Values estimated by a neural network for known or invented materials (not first-principles results).

Within ML-r²SCAN+rVV10, the MgSe(100)/AgSbF6(100) interface (remark: this method failed a lab check) is found to have a work of interfacial separation of 0.73 J/m2. the CuAl(11-2)/MnGa(001) interface was studied in ML-r²SCAN+rVV10 (remark: this method failed a lab check), where its work of interfacial separation equals 3.40 J/m2. Within ML-r²SCAN+rVV10, I41/amd BaCu2O2(001) on Aea2 Si2CN4(100) (remark: this method failed a lab check) is found to have a work of interfacial separation of 1.43 J/m2. the Sm2O2Te(101)/Ba4Ta2O9(10-12) interface was studied in ML-r²SCAN+rVV10 (remark: this method failed a lab check), where its work of interfacial separation equals 1.20 J/m2. Within ML-r²SCAN+rVV10, Pmn21 Cu3AsS4(110) on Fm-3m K2O(111) (remark: this method failed a lab check) is found to have a work of interfacial separation of 0.55 J/m2. the Ti3B4(001)/TaON(100) interface was studied in ML-r²SCAN+rVV10 (remark: this method failed a lab check), where its work of interfacial separation equals 2.79 J/m2. the InAs(110)/Ag2BaS2(0001) interface was studied in ML-r²SCAN+rVV10 (remark: this method failed a lab check), where its work of interfacial separation equals 0.67 J/m2. the Bi2Te3(0001)/MgPdF6(01-12) interface was studied in ML-r²SCAN+rVV10 (remark: this method failed a lab check), where its work of interfacial separation equals 0.33 J/m2. the Co2FeSi(100)/tetragonal YSi2(103) interface, fit 4 was studied in ML-r²SCAN+rVV10 (remark: this method failed a lab check), where its work of interfacial separation equals 4.24 J/m2. Within ML-r²SCAN+rVV10, the Bi2TeO6(010)/CuScS2(11-20) interface (remark: this method failed a lab check) is found to have a work of interfacial separation of 1.47 J/m2. the rhombohedral Ga2O3(0001)/HgPo(100) interface was studied in ML-r²SCAN+rVV10 (remark: this method failed a lab check), where its work of interfacial separation equals 0.70 J/m2. the TaN(11-20) (P-6m2)/cubic CsPbBr3(100) interface was studied in ML-r²SCAN+rVV10 (remark: this method failed a lab check), where its work of interfacial separation equals 1.52 J/m2.